Machine-learning estimates, not calculations

| crystal | method | remark | W_sep [J/m2] |
|---|---|---|---|
| Pd(111) on top of SrO(110) | ML-r2SCAN+rVV10 | this method failed a lab check: a work of adhesion's change between two substrates | 1.57 |
| Cu3Ge(001) on hexagonal NbN(10-10) | ML-r2SCAN+rVV10 | - | 1.46 |
| CoAl(110) on top of YTaO4(010) | ML-r2SCAN+rVV10 | this method failed a lab check: a work of adhesion's change between two substrates | 0.83 |
| Ir2Si(001) on TiC(100) | ML-r2SCAN+rVV10 | - | 3.06 |